# Properties predicted by machine learning for real and hypothetical materials (not simulated directly)

When CaPd3 (space group P63/mmc) is calculated with ML-r²SCAN, the highest plasma frequency is 3.59 eV.
When I41/amd YPO4(100) on Immm RbO(001), fit 2 is calculated with ML-r²SCAN+rVV10 with HSE06 band edges, the conduction offset (film less substrate) is -1.48 eV.
We ran ML-r²SCAN on Pt4Au5P (space group P-3m1) and found that its resistivity times mean free path is 12.8 ×10⁻¹⁶ Ω m².
We ran ML-r²SCAN on Pt3Te2 (space group P21/m) and found that its permittivity at 633 nm (ε2) is 20.6.
We ran ML-r²SCAN + spin-orbit coupling on CsAgZnS2 (space group Cmme) and found that its valence spin splitting coefficient α is 0.0000 eV Å.
When C₁₈H₁₈U₂Br₆S₄ (space group #2) is calculated with ML-r²SCAN + spin-orbit coupling, the r2SCAN gap with the coupling is 1.30 eV.
We ran ML-r²SCAN+rVV10 shifted to the HSE06 gap on Rb₃TbBi₂S₆ (rubidium terbium bismuth sulfide) (space group #12) and found that its Abbe number is 8.8.
We ran ML-r²SCAN+U+rVV10 on Cr1 In1 S6 Te1 (space group #150) and found that its largest atomic moment is 2.84 μB.